# Approximate values from a learned model (not first-principles results)

Calculations on the (110) surface of Ru5Se4 (I4/m) with ML-RPBE yield a DFT (RPBE) adsorption energy for S* of -0.20 eV.
With ML-DFT (r2SCAN), we obtain for the (103) surface plane of PdFe2Co3 (No. 123) a *H2O adsorption energy ΔE from r2SCAN of -0.48 eV.